# Values estimated by a neural network for known or invented materials (not first-principles results)

Calculations on O-terminated diamond (111) contacted by Hf$_{5}$Ga$_{3}$ with ML-r2SCAN with HSE06 band edges (remark: this method failed a lab check) yield a Φ$_{Bn}$ of 3.38 eV. Calculations on Si (110) contacted by ZrAs with ML-r2SCAN with HSE06 band edges (remark: this method failed a lab check) yield a Φ$_{Bn}$ of 0.36 eV. With ML-r2SCAN with HSE06 band edges, we obtain for GaAs (110) contacted by ZrCr$_{2}$ (remark: this method failed a lab check) a Φ$_{Bn}$ of 0.47 eV. Calculations on GaAs (110) contacted by MgRh with ML-r2SCAN with HSE06 band edges (remark: this method failed a lab check) yield a Φ$_{Bn}$ of 0.68 eV. Calculations on PdCoO2 on AlGaN2(10-10) with ML-r2SCAN with HSE06 band edges (remark: this method failed a lab check) yield a Φ$_{Bn}$ of 2.36 eV. Calculations on Nb3Ir on Ge(001) with ML-r2SCAN with HSE06 band edges (remark: this method failed a lab check) yield a Φ$_{Bn}$ of 0.51 eV. With ML-r2SCAN with HSE06 band edges, we obtain for AlGaAs$_{2}$ (110) contacted by PdCoO$_{2}$ (remark: this method failed a lab check) a Φ$_{Bn}$ of 0.97 eV. With ML-r2SCAN with HSE06 band edges, we obtain for ZnS (001) contacted by Ta$_{5}$B$_{6}$ (remark: this method failed a lab check) a Φ$_{Bn}$ of 1.14 eV. Calculations on Ge (111) contacted by TaGe$_{2}$ with ML-r2SCAN with HSE06 band edges (remark: this method failed a lab check) yield a Φ$_{Bn}$ of 0.63 eV. Calculations on YSb on O-terminated diamond(001) with ML-r2SCAN with HSE06 band edges (remark: this method failed a lab check) yield a Φ$_{Bn}$ of 3.53 eV. With ML-r2SCAN with HSE06 band edges, we obtain for InAlAs$_{2}$ (001) contacted by LaB$_{6}$ (remark: this method failed a lab check) a Φ$_{Bn}$ of 0.41 eV. With ML-r2SCAN with HSE06 band edges, we obtain for Pd2Si on ZnS(110) (remark: this method failed a lab check) a Φ$_{Bn}$ of 1.68 eV.